Machine-learning estimates, not calculations

{"formula": "D0a Cu3Al(001) on a foordite SnNb2O6(100) substrate", "xc": "ML-estimated r2SCAN+rVV10", "remark": "this method failed a lab check: work of separation", "interfacial work of separation [J m⁻²]": 0.73}
{"formula": "Fd-3m ZrW2(111) on Pnma GdAlO3(110)", "xc": "ML-estimated r2SCAN+rVV10", "remark": "this method failed a lab check: work of separation", "interfacial work of separation [J m⁻²]": 2.49}
{"formula": "monoclinic SrBi2O4(100) on a rhombohedral KTbS2(10-14) substrate", "xc": "ML-estimated r2SCAN+rVV10", "interfacial work of separation [J m⁻²]": 0.32}
{"formula": "Cmcm CaAg(010) on R-3 CaMgC2O6(10-14)", "xc": "ML-estimated r2SCAN+rVV10", "remark": "this method failed a lab check: work of separation", "interfacial work of separation [J m⁻²]": 0.9}